# Values estimated by a neural network for real and hypothetical materials

When CsNb₃Ge₅ (space group P6/mmm, No. 191) is calculated with ML-r²SCAN+rVV10, the formation energy from the elements is -0.26 eV/atom.
When Er₃InO (space group Pm3̄m, No. 221) is calculated with ML-r²SCAN+U, the formation energy from the elements is -1.60 eV/atom.
When Ba4NiBi8 (space group Pmm2) is calculated with ML-r²SCAN+rVV10, the formation energy from the elements is -0.67 eV/atom.
When Sc₄Mn₃NbAl₃Fe₅ (space group F4̄3m, No. 216) is calculated with ML-r²SCAN, the formation energy from the elements is -0.18 eV/atom.
We ran ML-r²SCAN on Au₂Mn₂RuIrSi₂ (space group I4/mmm, No. 139) and found that its formation energy from the elements is -0.39 eV/atom.
We ran ML-r²SCAN+rVV10 on Nb₄Ge₄As₄S₂₁O₇ (space group P1̄, No. 2) and found that its formation energy from the elements is -0.95 eV/atom.
When LuNpO₄ (space group P4/mmm, No. 123) is calculated with ML-r²SCAN, the formation energy from the elements is -3.62 eV/atom.
When HfW₈Si (space group Cmmm, No. 65) is calculated with ML-r²SCAN, the formation energy from the elements is -0.04 eV/atom.
When Zr₃Zn₁₂Cd (space group P4/mmm, No. 123) is calculated with ML-r²SCAN, the formation energy from the elements is -0.23 eV/atom.
We ran ML-r²SCAN+U on Ni2MnRhO8 (space group Cmmm) and found that its formation energy from the elements is -1.13 eV/atom.
We ran ML-r²SCAN on RbY₂MoO₇ (space group C222₁, No. 20) and found that its formation energy from the elements is -2.83 eV/atom.
We ran ML-r²SCAN on RbPbPO₄ (space group P2₁/m, No. 11) and found that its formation energy from the elements is -2.17 eV/atom.
We ran ML-r²SCAN+rVV10 on Rb₂SnTe₄ (space group P1̄, No. 2) and found that its formation energy from the elements is -0.71 eV/atom.
We ran ML-r²SCAN on GaTiNi₂ (space group P4/mmm, No. 123) and found that its formation energy from the elements is -0.44 eV/atom.
We ran ML-r²SCAN on BaPbTi₂O₆ (space group R3m, No. 160) and found that its formation energy from the elements is -2.98 eV/atom.
When C₄H₇CuNO₅ (space group P2₁/c, No. 14) is calculated with ML-r²SCAN+rVV10, the formation energy from the elements is -0.67 eV/atom.